Estimates, from a fitted model

compound | ML-estimated thermal conductivity [W/(m K)]
YbHF 2.9
Sr$_{0.7}$Ge$_{0.3}$S 1.2
CrSnTe$_{3}$ (chromium tin telluride) 1.2
KLiSeO4 (P63) 1.6
Mg2Ge0.87Si0.13 4.1
Na2ZrTeO6 3.7
Tl3BSe4 0.45
rubidium strontium fluoride 2.4
Cd$_{0.25}$Zn$_{0.75}$Te (cadmium zinc telluride) 3.4
Ga0.88Sb0.12 (I4/mmm) 25
Lu$_{2}$Si$_{2}$Se$_{7}$ (C2/m) 2.0
Rb3Bi2Br6Cl3 (P-3m1) 0.27
Pt$_{0.99}$Rh$_{0.01}$As$_{2}$ (platinum rhodium arsenide) 15
ZnO$_{0.9}$S$_{0.1}$ 11
Ni$_{3}$Sn$_{3}$P$_{3}$N$_{11}$ 10
Cd0.08Zn0.92Te 5.3
Rb$_{3}$Bi$_{5}$Se$_{3}$I$_{9}$Cl$_{3}$ 0.28
Sc$_{0.98}$Yb$_{0.02}$BO$_{3}$ 20
Ba$_{4}$Ce$_{3}$TiGa$_{3}$P$_{10}$ 1.3
ScTe2Ag 1.0
Sr(HO)$_{2}$ 8
AgPSe$_{2}$ (Fm$\bar{3}$m) 0.8
HoEr$_{2}$Sb$_{2}$P 5.4
Rb$_{2}$YGdF$_{8}$ (rubidium yttrium gadolinium fluoride) 2.1
EuLaP$_{3}$Ni$_{2}$ 7.3
ZnGe 29
Cu$_{0.68}$Ag$_{0.3}$In$_{0.7}$Ir$_{0.3}$Te$_{2}$ 1.0
Er$_{2}$Lu$_{2}$Si$_{6}$Bi$_{2}$O$_{21}$ 2.2
Cs3InF6 0.9